Estimated by a model fitted to DFT

## Al(001) bonded to Ti-terminated 312 MAX-type Ti<sub>3</sub>AlC<sub>2</sub>(0001)
ML-predicted r2SCAN+rVV10 results
remark: this method has passed no lab check, and failed one on pairs that react
work of separation: 3.99 J/m2

## YRh<sub>2</sub>(110) (Fd-3m) covered by FeRh(100) (Pm-3m)
ML-predicted r2SCAN+rVV10 results
work of separation: 4.29 J/m2

## YAg(110) (Pm-3m) covered by MoO<sub>2</sub>(010) (P2<sub>1</sub>/c)
ML-predicted r2SCAN+rVV10 results
work of separation: 2.58 J/m2

## P-421c Pd4S(001) on P-3m1 Ag2F(10-10)
ML-predicted r2SCAN+rVV10 results
work of separation: 1.95 J/m2

## Ca(001) on Ga2O3(010) (β-gallia structure)
ML-predicted r2SCAN+rVV10 results
remark: this method failed a lab check: a work of adhesion's change between two substrates
work of separation: 3.06 J/m2

## Si<sub>3</sub>N<sub>4</sub>(10-10) (P6<sub>3</sub>/m) covered by Rh(100) (Fm-3m)
ML-predicted r2SCAN+rVV10 results
remark: this method failed a lab check: work of separation
work of separation: 3.06 J/m2

## V<sub>3</sub>Ge(111) (Pm-3n) covered by Pd<sub>3</sub>Te<sub>2</sub>(021) (Cmcm)
ML-predicted r2SCAN+rVV10 results
work of separation: 3.6 J/m2

## LaRh(111) (Cmcm) covered by Cu<sub>3</sub>Sn(100) (Pmmn)
ML-predicted r2SCAN+rVV10 results
work of separation: 2.04 J/m2

## ZnTe(111)B (F-43m) covered by PdAs<sub>2</sub>(111) (Pa-3)
ML-predicted r2SCAN+rVV10 results
remark: this method failed a lab check: work of separation
work of separation: 1.19 J/m2

## RbHoO<sub>2</sub>(10-14) (R-3m) covered by Zn<sub>2</sub>PN<sub>3</sub>(100) (Cmc2<sub>1</sub>)
ML-predicted r2SCAN+rVV10 results
work of separation: 0.86 J/m2

## CsICl<sub>2</sub>(01-12) (R-3m) covered by RuGa<sub>2</sub>(010) (Fddd)
ML-predicted r2SCAN+rVV10 results
work of separation: 1.19 J/m2

## Y<sub>3</sub>TaO<sub>7</sub>(010) (C222<sub>1</sub>) covered by ScS(100) (Fm-3m)
ML-predicted r2SCAN+rVV10 results
remark: this method failed a lab check: work of separation
work of separation: 0.91 J/m2

## Ti<sub>2</sub>O(01-11) (P-3m1) covered by ZrH<sub>2</sub>(101) (I4/mmm)
ML-predicted r2SCAN+rVV10 results
work of separation: 2.26 J/m2

## Cmc21 Si2N2O(010) on Pnma PbCl2(001)
ML-predicted r2SCAN+rVV10 results
work of separation: 0.57 J/m2

## Sc<sub>2</sub>Se<sub>3</sub>(001) (Fddd) covered by MgAu(111) (Pm-3m)
ML-predicted r2SCAN+rVV10 results
remark: this method failed a lab check: work of separation
work of separation: 0.91 J/m2

## BiTaO<sub>4</sub>(010) (Pnna) covered by ScRh<sub>3</sub>(111) (Pm-3m)
ML-predicted r2SCAN+rVV10 results
remark: this method failed a lab check: work of separation
work of separation: 1.78 J/m2